* MgBe2N2 (P-3m1): ML-HSE06 with spin-orbit coupling where it matters, over all directions average electron effective mass 0.53 mₑ
* ZnSiB2O6 (P21/c): ML-DFT (r2SCAN) average electron effective mass 0.60 mₑ
* GaZnAsS (Pmm2): ML-DFT (r2SCAN) average electron effective mass 0.130 mₑ
* C2H4CdIN5 (P21/c): ML-r2SCAN+rVV10 average electron effective mass 1.16 mₑ
* GaBiF6 (R-3): ML-DFT (r2SCAN) average electron effective mass 0.87 mₑ
* Li2PbPoO6 (Pccm): ML-DFT (r2SCAN) average electron effective mass 0.42 mₑ
* ZnCoZr2N4 (Cmcm): ML-DFT (r2SCAN) average electron effective mass 1.24 mₑ
* MnCaBr6 (C2/c): ML-r2SCAN+U+rVV10 average electron effective mass 1.62 mₑ
* YCa2TlSe4 (P2/m): ML-DFT (r2SCAN) average electron effective mass 0.60 mₑ
* GaSc6AtO13 (P21): ML-r2SCAN+rVV10 average electron effective mass 3.3 mₑ
* Ag3K3Cs6Te4O2 (I-42m): ML-r2SCAN+rVV10 average electron effective mass 0.41 mₑ
* SnZr3Sr7RaO16 (I4mm): ML-DFT (r2SCAN) average electron effective mass 0.56 mₑ
* Zn10CrPdS12O2 (Cmc21): ML-DFT (r2SCAN) average electron effective mass 5.1 mₑ
* tavorite-type LiAlPO4F: ML-DFT (r2SCAN) average electron effective mass 0.54 mₑ
* alamosite (PbSiO3): ML-DFT (r2SCAN) average electron effective mass 0.78 mₑ
* TaLuO4 (P2/c): ML-DFT (r2SCAN) average electron effective mass 2.17 mₑ
* ordered BiSeBr0.5Cl0.5 (P3m1): ML-r2SCAN+rVV10 average electron effective mass 0.31 mₑ
* Rb4GeS4 (P42/nmc): ML-r2SCAN+rVV10 average electron effective mass 0.52 mₑ
* N2H12O4S (Pccn): ML-r2SCAN+rVV10 average electron effective mass 0.57 mₑ
* YAgCaF6 (P-31c): ML-DFT (r2SCAN) average electron effective mass 0.65 mₑ
* YP8H22N8O (Pbcn): ML-r2SCAN+rVV10 average electron effective mass 2.16 mₑ
* Hf15CaO31 (P1): ML-DFT (r2SCAN) average electron effective mass 4.5 mₑ
* Ga4CdAs4S (R3m): ML-DFT (r2SCAN) average electron effective mass 0.067 mₑ
* K2MgS2 (Ibam): ML-DFT (r2SCAN) average electron effective mass 0.33 mₑ
* RbSrRhH6 (F-43m): ML-DFT (r2SCAN) average electron effective mass 0.69 mₑ
* Sb8H2Cl5N (P21/m): ML-r2SCAN+rVV10 average electron effective mass 0.64 mₑ
* RbHoSiBi2F12 (P3m1): ML-DFT (r2SCAN) average electron effective mass 1.57 mₑ
* ZrAl2SrO6 (C2/c): ML-DFT (r2SCAN) average electron effective mass 1.65 mₑ
* C12H12BIN2O3 (P-1): ML-r2SCAN+rVV10 average electron effective mass 6.0 mₑ
* Ba3O2Br2 (P4/mmm): ML-r2SCAN+rVV10 average electron effective mass 0.52 mₑ
* AlNaB2N2H10 (P-1): ML-DFT (r2SCAN) average electron effective mass 1.13 mₑ
* MnCs2Cl5 (P4/mmm): ML-r2SCAN+U average electron effective mass 3.7 mₑ